A fitted model's guesses for known or invented materials (not calculations).

With ML-DFT-r2SCAN, we obtain for the orthorhombic V₃FeRh₂(111) surface [Cmmm] a work function of 4.13 eV. With ML-DFT-r2SCAN, we obtain for ScIr₂ on AlP(001) an interface energy of 0.42 J/m².